Mg₂Si(111) covered by Nb₂AlC(0001) / ML-r2SCAN+rVV10 with HSE06 band edges (remark: this method failed a lab check) / electron barrier height -0.2 eV
Ca₃BiN(110) covered by Re(101̄0) / ML-r2SCAN+rVV10 with HSE06 band edges (remark: this method failed a lab check) / electron barrier height 0.5 eV
TiO₂(112) (I4₁/amd) covered by NbSi₂(101̄0) / ML-r2SCAN+rVV10 with HSE06 band edges (remark: this method failed a lab check) / electron barrier height 0.2 eV
P63/mmc Ta2GaC(0001) on R-3 CaPtF6(11-20) / ML-r2SCAN+rVV10 with HSE06 band edges (remark: this method failed a lab check) / electron barrier height 1.3 eV